Surrogate-model predictions

- P63/mmc Zn(0001) on Pnma SrCaGe(100): ML-estimated r2SCAN+rVV10 (remark: this method failed a lab check: work of separation) separation work 1.1 J m-2
- P42/mnm MgF2(100) on F-43m AlAs(110): ML-estimated r2SCAN+rVV10 separation work 0.6 J m-2
- Co2Si(001) [Pnma]/BaBiO3(111) [C2/m] interface: ML-estimated r2SCAN+rVV10 (remark: this method failed a lab check: work of separation) separation work 3 J m-2
- ZrIr3(111) [Pm-3m]/BaTiO3(100) [P4mm] interface: ML-estimated r2SCAN+rVV10 (remark: this method failed a lab check: work of separation) separation work 2 J m-2
- SrSnO3(001)/Sr(111) interface: ML-estimated r2SCAN+rVV10 (remark: this method failed a lab check: a work of adhesion's change between two substrates) ideal work of separation (W_sep) 2.4 J m-2
- V3Ge(110) [Pm-3n]/PtIn2(110) [Fm-3m] interface: ML-estimated r2SCAN+rVV10 separation work 3.3 J m-2
- Ti3O(0001) [P-31c]/CuAu(101) [P4/mmm] interface: ML-estimated r2SCAN+rVV10 separation work 4.1 J m-2
- ZrN(100) [Fm-3m]/LaBO3(101) [Pnma] interface: ML-estimated r2SCAN+rVV10 (remark: this method failed a lab check: work of separation) separation work 1.2 J m-2
- NiMnSb(110) [F-43m]/Ti3AlC(111) [Pm-3m] interface: ML-estimated r2SCAN+rVV10 separation work 3.2 J m-2
- Fm-3m Yb(111) on P-6m2 NbN(10-11): ML-estimated r2SCAN+rVV10 separation work 2.2 J m-2
- I4/mcm Nb5Si3(100) on P4132 Mo3Al2C(100): ML-estimated r2SCAN+rVV10 separation work 4.3 J m-2
- ScS(100) [Fm-3m]/ZnP2(001) [P43212] interface: ML-estimated r2SCAN+rVV10 (remark: this method failed a lab check: work of separation) separation work 0.7 J m-2
- Sb(0001) [R-3m]/InTe(100) [Fm-3m] interface: ML-estimated r2SCAN+rVV10 separation work 0.4 J m-2
- CuAl(001) [C2/m]/Na2Se(111) [Fm-3m] interface: ML-estimated r2SCAN+rVV10 (remark: this method failed a lab check: work of separation) separation work 0.8 J m-2
- FeCo(110) [Pm-3m]/CrB4(001) [Pnnm] interface: ML-estimated r2SCAN+rVV10 separation work 4.9 J m-2
- R-3m Sb2Te2Se(0001) on Fm-3m NaBr(100): ML-estimated r2SCAN+rVV10 separation work 0.2 J m-2
- Y2C3(110) [I-43d]/NaYS2(0001) [R-3m] interface: ML-estimated r2SCAN+rVV10 (remark: this method failed a lab check: work of separation) separation work 0.9 J m-2
- Mo3Ge(111) [Pm-3n]/ZrTe2(0001) [P-3m1] interface: ML-estimated r2SCAN+rVV10 separation work 1.8 J m-2
- ScNbO4(110) [P2/c]/Ba2HfS4(001) [I4/mmm] interface: ML-estimated r2SCAN+rVV10 separation work 0.7 J m-2
- B-terminated MgB2(10−14)/Li(110) interface: ML-estimated r2SCAN+rVV10 (remark: this method has passed no lab check, and failed one on pairs that react) ideal work of separation (W_sep) 2 J m-2
- SrS2(112) [I4/mcm]/Zn2V2O7(110) [C2/m] interface: ML-estimated r2SCAN+rVV10 separation work 1 J m-2
- I4/mmm TiH2(101) on C2/m NbAs2(20-1): ML-estimated r2SCAN+rVV10 separation work 2 J m-2
- Pm-3m ScPt(111) on Fd-3m Ti2C(111): ML-estimated r2SCAN+rVV10 separation work 3.8 J m-2
- Pr(0001) [P63/mmc]/CuAlS2(110) [I-42d] interface: ML-estimated r2SCAN+rVV10 (remark: this method failed a lab check: work of separation) separation work 1.8 J m-2
- YCuS2(100) [Pnma]/RbHoS2(10-14) [R-3m] interface: ML-estimated r2SCAN+rVV10 separation work 0.6 J m-2
- VTc(100) [Pm-3m]/ScPt3(100) [Pm-3m] interface: ML-estimated r2SCAN+rVV10 separation work 5.3 J m-2
- P4/nmm TmOI(001) on Pca21 CoAsS(010): ML-estimated r2SCAN+rVV10 separation work 0.5 J m-2
- P63mc Ru7B3(0001) on Fm-3m CaF2(111): ML-estimated r2SCAN+rVV10 (remark: this method failed a lab check: work of separation) separation work 1.1 J m-2
- PdTe(10-10) [P63/mmc]/Re(10-10) [P63/mmc] interface: ML-estimated r2SCAN+rVV10 separation work 2.8 J m-2
- P63/mmc Hf(0001) on P63/mmc V2AlC(10-10): ML-estimated r2SCAN+rVV10 separation work 3.1 J m-2
- C2/m NbSb2(20-1) on P-3m1 CaCd2Sb2(10-11): ML-estimated r2SCAN+rVV10 (remark: this method failed a lab check: work of separation) separation work 0.7 J m-2
- Fd-3m ZnAl2S4(100) on Fm-3m RbBr(100): ML-estimated r2SCAN+rVV10 separation work 0.3 J m-2